Estimated by a model fitted to DFT

β-Ga2O3, Ag_i^+2; ML-predicted HSE06; migration barrier 0.36 eV
CaF2 in Fm-3m, complex of Ga substituting for Ca and a vacancy on the F site; ML-HSE06 (remark: shallow levels aren't counted); transition level above valence band (+2/0) 6.38 eV
bixbyite In2O3, Mn on In's site next to interstitial H; ML-predicted HSE06; complex binding energy, Mn_In(0) + H_i(+1) → Mn_In–H_i(+1) 0.23 eV
zinc-blende GaP, extra, interstitial F atom beside In on the Ga site; surrogate HSE06; equilibrium binding energy at the conduction band's bottom 0.11 eV